hexagonal YGa2(10-11) with a cubic scandium monoselenide (100) overlayer, fit 2 was studied in ML-r2SCAN+rVV10 (remark: this method failed a lab check), where its interface separation energy equals 1.2 J/m2. monoclinic tantalum oxynitride (11-1) with a cubic erbium antimonide (100) overlayer was studied in ML-r2SCAN+rVV10 (remark: this method failed a lab check), where its interface separation energy equals 1.0 J/m2. Within ML-r2SCAN+rVV10, ε-GaSe(0001) with a monoclinic manganese phosphorus trisulfide (001) overlayer (remark: this method failed a lab check) is found to have an interface separation energy of 0.2 J/m2. Within ML-r2SCAN+rVV10, P4mm BaTiO3(100) on Fm-3m CaO(100) (remark: this method failed a lab check) is found to have an interface separation energy of 1.3 J/m2. monoclinic ScAl3N4(010) [wurtzite (11-20)] with a cubic ScPt(110) overlayer was studied in ML-r2SCAN+rVV10 (remark: this method failed a lab check), where its interface separation energy equals 2.0 J/m2. Within ML-r2SCAN+rVV10, tetragonal Cu2CdSiTe4(110) with a trigonal magnesium bromide (0001) overlayer, fit 2 (remark: this method failed a lab check) is found to have an interface separation energy of 0.1 J/m2. Within ML-r2SCAN+rVV10, F-43m LiAlSi(110) on P63/mmc Ru(0001) (remark: this method failed a lab check) is found to have an interface separation energy of 3.5 J/m2. Within ML-r2SCAN+rVV10, Pnma LaScO3(001) on P-421m BaTe3(100) (remark: this method failed a lab check) is found to have an interface separation energy of 0.7 J/m2. monoclinic strontium metaniobate (011) with an orthorhombic lanthanum gallate (001) overlayer, fit 2 was studied in ML-r2SCAN+rVV10 (remark: this method failed a lab check), where its interface separation energy equals 1.3 J/m2. orthorhombic calcium sulfate (010) with an orthorhombic zinc germanium nitride (010) overlayer was studied in ML-r2SCAN+rVV10 (remark: this method failed a lab check), where its interface separation energy equals 0.6 J/m2. cubic rhodium silicide (100) with a cubic barium sulfide (100) overlayer was studied in ML-r2SCAN+rVV10 (remark: this method failed a lab check), where its interface separation energy equals 1.0 J/m2. Within ML-r2SCAN+rVV10, Im-3m V(110) on P-3m1 La2O3(0001), fit 3 (remark: this method failed a lab check) is found to have an interface separation energy of 2.1 J/m2. emplectite BiCuS2(001) with a monoclinic scandium disilicate (110) overlayer was studied in ML-r2SCAN+rVV10 (remark: this method failed a lab check), where its interface separation energy equals 0.5 J/m2. rhombohedral alumina(01-12) with a monoclinic PrCuS2(001) overlayer was studied in ML-r2SCAN+rVV10 (remark: this method failed a lab check), where its interface separation energy equals 0.9 J/m2. Within ML-r2SCAN+rVV10, cubic silicon(100) with a hexagonal tungsten carbide (10-10) overlayer (remark: this method failed a lab check) is found to have an interface separation energy of 3.1 J/m2. ferroelectric orthorhombic zirconia(100) with a tetragonal niobium tetratelluride (100) overlayer was studied in ML-r2SCAN+rVV10 (remark: this method failed a lab check), where its interface separation energy equals 0.3 J/m2. trigonal Ti3O(0001) with a C49 zirconium disilicide (021) overlayer was studied in ML-r2SCAN+rVV10 (remark: this method failed a lab check), where its interface separation energy equals 4.0 J/m2. Within ML-r2SCAN+rVV10, I41/amd Sn(100) on R-3m RbTmO2(0001) (remark: this method failed a lab check) is found to have an interface separation energy of 0.4 J/m2. Within ML-r2SCAN+rVV10, cubic lanthanum(111) with a CsCl-type HoHg(111) overlayer (remark: this method failed a lab check) is found to have an interface separation energy of 2.1 J/m2. P42/mnm TaO2(110) on P-3m1 PtS2(0001) was studied in ML-r2SCAN+rVV10 (remark: this method failed a lab check), where its interface separation energy equals 0.7 J/m2. Fm-3m LiI(100) on F-43m YPtSb(110) was studied in ML-r2SCAN+rVV10 (remark: this method failed a lab check), where its interface separation energy equals 0.7 J/m2. Within ML-r2SCAN+rVV10, monoclinic zirconium triselenide (001) with a tetragonal TiAlN2(001) [rock salt (100)] overlayer, fit 2 (remark: this method failed a lab check) is found to have an interface separation energy of 1.5 J/m2. tetragonal silver gallium sulfide (101) with an orthorhombic Ru5Si3(100) overlayer was studied in ML-r2SCAN+rVV10 (remark: this method failed a lab check), where its interface separation energy equals 2.2 J/m2. Within ML-r2SCAN+rVV10, P63/mmc BN(0001) on P-421m BaS3(001) (remark: this method failed a lab check) is found to have an interface separation energy of 0.2 J/m2.